These calculated values have been blurred a little, so none is exact.

Next is Si in place of Al or Ga at the interface of Al0.5Ga0.5As on GaAs(001) (1.56×10¹⁴ per cm²), where approximate HSE06 puts the segregation energy from bulk GaAs at about 0.0 eV.
This section concerns a substitutional Pb impurity (Ge or Si site) at the Ge-on-Si(111) interface (1.95·10¹⁴ at./cm²), whose interfacial segregation energy (Ge bulk reference) in approximate HSE06 is about -0.20 eV.
Result for substitutional Te on Ge or Si sites at the Ge/Si0.25Ge0.75(001) interface (1.59·10¹⁴ at./cm²) (remark: the alloy is an ordered stand-in), approximate HSE06 level, segregation energy from bulk Si0.25Ge0.75: -0.09 eV.
The approximate r²SCAN prediction for the segregation energy from bulk In0.5Ga0.5P of nitrogen substituted for phosphorus at the interface of In0.5Al0.5P grown on In0.5Ga0.5P(001) (1.55·10¹⁴ at./cm²) is -0.6 eV.
Approximate r²SCAN segregation energy from bulk Si0.5Ge0.5 for Tl replacing Ge or Si at the interface between Si0.5Ge0.5 and the Si(110) substrate (1.19·10¹⁴ at./cm²) (remark: the alloy is an ordered stand-in): about 0.10 eV.
